Rough figures, taken from calculations and perturbed at random

When B_i diffusion in zinc-blende indium phosphide (F-43m, #216) (3+ charge state) is calculated with approximate r²SCAN (remark: The lowest form's or the saddle's largest moves, in the smaller cell and then in HSE06, add up to over 0.8 Å, so HSE06's value is less sure), the migration barrier (in all three dimensions) is 1.2 eV.
When Fe_i diffusion in zircon-type hafnium silicate (I41/amd, #141) (3+ charge state, unpaired electrons: 5) is calculated with approximate r²SCAN, the migration barrier (along [0 0 1]) is 0.44 eV.